{"formula": "amorphous SiO2/HfO2 with an oxide layer of 50% Al and 50% Ti, at 3.6×10¹⁴ cations/cm²", "xc": "ML-DFT (r2SCAN)", "remark": "a learned potential made the glass; this method failed a lab check; the HfO2 is largely crystalline", "threshold-voltage change (ΔVTH) [V]": 0.081}